Neural-network predictions for materials that may not exist (not first-principles results).

Within ML-DFT-r2SCAN, HfZrRh₄Nb₂ [Im3̄] is found to have a shear-wave speed cs of 2.4 km s⁻¹.

Mg7Cu [I4/mmm] was studied in ML-DFT-r2SCAN, where its C13 equals 38 GPa.